crystal  symmetry  method  R at λ = 550 nm [%]
Ca₂AuGaFe₂ intermetallic  Fmmm  ML-r2SCAN  55
InPt₂Tl₂ intermetallic  Pmmn  ML-r2SCAN  59
HfTaBC  Cmcm  ML-r2SCAN  49
SrAu₈Sn₂ intermetallic  C2/m  ML-r2SCAN  70
Pt₈Pd₈Ag₈In₃Y₃  P2₁/c  ML-r2SCAN  56
CeIr2Ge2  P4/nmm  ML-r2SCAN  49
BaSi₂Ru₆Pb₄C₈  I4̄2m  ML-r2SCAN  44
LaO₂Fe₂  I4/mmm  ML-r2SCAN  34
RhV₆TiMg₂Hf₂  R3̄m  ML-r2SCAN  59
Nb₂Co₃Rh₃ intermetallic  Pmmm  ML-r2SCAN  66
gadolinium cobalt tin nitride (GdCo₂Sn₂N)  I4/mmm  ML-r2SCAN  44
BaMg₃Sn₂ intermetallic  C2/m  ML-r2SCAN  55
InTa₁₁Si₁₂Ge₁₂  Cmmm  ML-r2SCAN  50
BaHfCu2  P4/mmm  ML-r2SCAN  43
Y2NiTe2Pd2Se  Pmm2  ML-r2SCAN+rVV10  38
Sc₉Zn₂Cu₄Ni₅ intermetallic  P2/m  ML-r2SCAN  47
rhenium boride (Re₅B₂)  Cmmm  ML-r2SCAN  57
TaMo4C  P213  ML-r2SCAN  60
Y₂CaPd₂ intermetallic  Immm  ML-r2SCAN  53
P4AuAl  Cmmm  ML-r2SCAN  41
VMn2Al3  P4mm  ML-r2SCAN  52
yttrium ruthenium arsenide (Y₂RuAs)  P4/mmm  ML-r2SCAN  49
In₃GaSn intermetallic  P2₁/m  ML-r2SCAN  86
YRu₂Ir intermetallic  P4mm  ML-r2SCAN  67